Estimated by a model fitted to DFT

When a Cl_S-Mg_W pair in tungstenite (S2W) in #194 is calculated with estimated HSE06 hybrid DFT (remark: shallow levels aren't counted), the acceptor level (0/-) above Ev is 0.22 eV.
We ran ML-HSE06 hybrid DFT on a S_O-Cr_i pair in low quartz (O2Si) and found that its pairing energy for EF at the CBM (positive = bound) is 0.66 eV.